tetragonal Mo$_3$B$_2$(100) deposited on trigonal calcium magnesium nitride (0001) by ML-r2SCAN+rVV10 with HSE06 band edges (remark: this method failed a lab check) -> electron barrier 1.52 eV
Tm$_4$PdO$_7$ (P$\bar{1}$, no. 2) by ML-r²SCAN (remark: 4f levels left out) -> estimated band gap 1.51 eV
Zn2InSb(OH)12 (P-3) by ML-r2SCAN+rVV10 -> hole mass 5.0 m_e
Ca$_2$PdO$_4$ (Pbam, no. 55), substitutional yttrium impurity at the calcium site by ML-r2SCAN with HSE06 band edges (remark: further charges may be stable) -> transition level above valence band (+1/0) 1.71 eV